Estimated by a model fitted to DFT

Task: estimate the ML-HSE06 result for the Ti–Lu complex (Ti_Ca–Lu_Ca) in fluorite calcium fluoride (remark: shallow levels aren't counted).
Answer: (1+/0) defect level above the top of the valence band 8.5 eV

Q: What does estimated HSE06 give for a vacancy of Si next to interstitial Na in α-quartz SiO2 in P3221 (remark: shallow levels aren't counted)?
A: The acceptor ionization energy (0/1−) is 2.73 eV.